Values estimated by a neural network for materials that may not exist

amorphous Mg36Hf34Ta15Ti15 oxide / ML-r2SCAN+rVV10 (remark: a learned potential made the glass) / modulus of elasticity: 129 GPa
amorphous W68Ba32 oxide / ML-r2SCAN+rVV10 (remark: a learned potential made the glass) / modulus of elasticity: 34.1 GPa
amorphous Nb67Mo23Ta10 oxide / ML-r2SCAN+rVV10 (remark: a learned potential made the glass) / modulus of elasticity: 59 GPa
non-crystalline 57TiO2·35.5BaO·4.3Nb2O5·3.2Ga2O3 / ML-r2SCAN+rVV10 (remark: a learned potential made the glass) / modulus of elasticity: 71 GPa
non-crystalline Ge65Sb7Te28 / ML-r2SCAN+rVV10 (remark: a learned potential made the glass) / modulus of elasticity: 46.0 GPa
amorphous Ga54Zn33Si13 oxide / ML-r2SCAN+rVV10 (remark: a learned potential made the glass) / modulus of elasticity: 95 GPa
non-crystalline In10Sb41Te49 / ML-r2SCAN+rVV10 (remark: a learned potential made the glass) / modulus of elasticity: 23.6 GPa
non-crystalline Si5C88N7 (2.709 g/cc) / ML-r2SCAN+rVV10 (remark: a learned potential made the glass) / modulus of elasticity: 393 GPa
non-crystalline 67WO3·22SiO2·11ZrO2 / ML-r2SCAN+rVV10 (remark: a learned potential made the glass) / modulus of elasticity: 42.0 GPa
non-crystalline Al0.7La0.19Ta0.11O1.447N0.109 / ML-r2SCAN+rVV10 (remark: a learned potential made the glass) / modulus of elasticity: 123 GPa
non-crystalline 84.1SiO2·13.3SrO·2.6P2O5 / ML-r2SCAN+rVV10 (remark: a learned potential made the glass) / modulus of elasticity: 62 GPa
non-crystalline 92.5HfO2·7.5Nb2O5 / ML-r2SCAN+rVV10 (remark: a learned potential made the glass) / modulus of elasticity: 142 GPa
non-crystalline Ta38Nb17Te45 / ML-r2SCAN+rVV10 (remark: a learned potential made the glass) / modulus of elasticity: 52.8 GPa
non-crystalline 62.6Al2O3·24.3Ta2O5·13.1SiO2 / ML-r2SCAN+rVV10 (remark: a learned potential made the glass) / modulus of elasticity: 128 GPa
non-crystalline 75.4ZrO2·14.3Nb2O5·10.3HfO2 / ML-r2SCAN+rVV10 (remark: a learned potential made the glass) / modulus of elasticity: 126 GPa
non-crystalline 24Bi2O3·24Ta2O5·17.4Al2O3·34.7HfO2 / ML-r2SCAN+rVV10 (remark: a learned potential made the glass) / modulus of elasticity: 91 GPa